ML estimates for materials that may not exist.

cementite-type Cr3C(001) covered by tetragonal NiF2(110) / ML-r2SCAN+rVV10 (remark: this method failed a lab check) / ideal work of separation 2.3 J/m2